formula; symmetry; system; method; remark; result
Na2Pd2GeO4; Fddd; -; ML-r2SCAN+U; -; formation enthalpy -1.35 eV atom⁻¹
ZrTiTe4 in bilayer form; -; -; ML-r2SCAN+rVV10; this method failed a lab check; work of separation W_sep 0.343 J/m^2
In solute in Cu at 450 K; -; -; ML-r2SCAN meta-GGA; -; ΔG_seg at grain boundaries -0.57 eV
AgGeO3; Fd-3m; -; ML-r2SCAN meta-GGA; without LO-TO splitting; highest optical phonon frequency at Γ 744 cm^-1
Ti2HfPd9; P4/mmm; -; ML-r2SCAN meta-GGA; -; ħω_p 2.25 eV
Li27La6Mg3P17(0001) surface; R3m; -; ML-r2SCAN meta-GGA; -; surface energy σ 0.56 J/m^2
NiPt3Al4; R3; -; ML-r2SCAN meta-GGA; -; formation enthalpy -0.99 eV atom⁻¹
LaPt5 deposited on AlAs (001); -; -; ML-r2SCAN meta-GGA; -; energy per unit interface area 0.24 J/m^2
Cu2ZrGe; Cmcm; Cu_Zr + Zr_Cu antisite pair, charge: 0; ML-r2SCAN meta-GGA; -; formation energy of a pair of neighbouring anti-site defects 2.35 eV
Rh; Fm-3m; dilute Zn solute; ML-r2SCAN meta-GGA; -; ΔH_sol (elemental solute reference) -0.59 eV
amorphous 81SiO2–12.5Bi2O3–6.5Ga2O3 (mol%); -; -; ML-r2SCAN with HSE06's shift; "a learned potential made the glass; this method failed a lab check"; predicted Tauc bandgap Eg 4.72 eV
BN; P63/mmc; carbon replacing boron; ML-r2SCAN meta-GGA; further charges may be stable; acceptor level (-/0) above Ev 5.00 eV